Surrogate-model predictions

With ML-estimated HSE06, we obtain for the Be-on-Hf substitution immediately neighbouring the Sn_Hf substitutional defect in monoclinic HfO2 an equilibrium binding energy at the conduction band's bottom of -0.16 eV.
Calculations on Al on B's site next to La on B's site in BN (space group F-43m) with ML-HSE06 yield a fixed-charge binding energy (q = +2) of 0.34 eV.
Calculations on the nearest-neighbour configuration of the Na_La substitutional defect and one C atom in place of a host La atom in rhombohedral LaAlO3 (space group R-3c) with ML-HSE06 (remark: shallow levels aren't counted) yield a ε(0/-1) referenced to the valence band edge of 0.77 eV.
Calculations on Mg at a site normally held by Hf paired with a single Hf vacancy at nearest-neighbour distance in HfZrO4 (space group Pc) (an ordered alloy) with ML-predicted HSE06 (remark: shallow levels aren't counted) yield a charge transition level (-1/-2) below the conduction band minimum of 4.04 eV.
Calculations on a H interstitial beside Si in place of one O atom in bromellite (BeO) with surrogate HSE06 yield a binding energy (attraction positive) for Si_O(+4) + H_i(+1) → Si_O–H_i(+5) of -0.68 eV.
Calculations on the Ga_Al substitutional defect directly beside substitutional N on the O site in alpha-Al2O3 (space group R-3c) with ML-HSE06 (remark: shallow levels aren't counted) yield a +4/+3 charge-state transition energy above the VBM of 0.11 eV.
With ML-HSE06, we obtain for Al on B's site next to Na on B's site in zinc-blende BAs (remark: shallow levels aren't counted) a -1/-2 level, VBM-referenced of 1.14 eV.
With surrogate HSE06, we obtain for the nearest-neighbour configuration of Be occupying one C site and Mg at a site normally held by Si in 4H-SiC (space group P63mc) (remark: shallow levels aren't counted) an energy of the -1/-2 transition above the valence band top of 1.74 eV.